Surrogate-model predictions

Task: estimate the ML-HSE06 result for the Sn_Zr-W_Zr complex in monoclinic ZrO2.
Answer: binding energy (positive if they attract) (between neutral defects) 0.09 eV

Task: estimate the surrogate HSE06 result for Na on Zn's site next to Te on Se's site in zinc-blende ZnSe.
Answer: binding energy (attraction positive) for Na_Zn(-1) + Te_Se(+2) → Na_Zn–Te_Se(+1) 1.16 eV

Task: estimate the surrogate HSE06 result for N substituting for As immediately neighbouring the F_i defect in zinc-blende BAs.
Answer: E_B (neutral) 1.02 eV

Q: What does ML-predicted HSE06 give for N on the P sublattice next to B substituting for In in zinc-blende InP (F-43m)?
A: The reaction energy gain for B_In(0) + N_P(0) → B_In–N_P(0) is -0.3 eV.

Q: What does surrogate HSE06 give for La on C's site next to Ti on Si's site in 4H-SiC (remark: shallow levels aren't counted)?
A: The transition level for +1/0 relative to the VBM is 1.61 eV.

Task: estimate the estimated HSE06 result for interstitial H next to interstitial Ni in C (Fd-3m).
Answer: association energy for H_i(0) + Ni_i(0) → H_i–Ni_i(0) 1.41 eV

Task: estimate the ML-HSE06 result for a Ni_i interstitial beside an extra, interstitial hydrogen atom in B1 MgO (remark: shallow levels aren't counted).
Answer: ε(+3/+2) − E_V 1.81 eV

Task: estimate the surrogate HSE06 result for Zr on the Al sublattice as a nearest neighbour of one W atom in place of a host Al atom in w-AlN.
Answer: binding energy in the neutral charge state 1.09 eV

Q: What does surrogate HSE06 give for the Cr_i-H_i pair in silicon?
A: The binding energy associated with Cr_i(+1) + H_i(0) → Cr_i–H_i(+1) is 1.21 eV.

Q: What does ML-HSE06 give for zinc at a gallium site beside germanium on the gallium site in β-Ga2O3?
A: The binding energy, neutral complex from neutral partners is 3.72 eV.

Task: estimate the surrogate HSE06 result for As substituting for O paired with substitutional Ta on the Hf site at nearest-neighbour distance in monoclinic HfO2.
Answer: reaction energy gain for As_O(+5) + Ta_Hf(+1) → As_O–Ta_Hf(+6) -0.94 eV

Task: estimate the estimated HSE06 result for a nearest-neighbor pair of zinc replacing a gallium atom and chlorine at a nitrogen site in wurtzite GaN.
Answer: neutral-state association energy 4.11 eV